Machine-learning estimates for possibly hypothetical materials (not simulated directly).

ML-r2SCAN run on triclinic Hf2V2CdPdO12 (P-1, triclinic) finished: electron effective mass m* = 3.6 m_e
ML-r2SCAN+U run on K2ZnCoF6 (P4/mmm) finished: electron effective mass m* = 13.3 m_e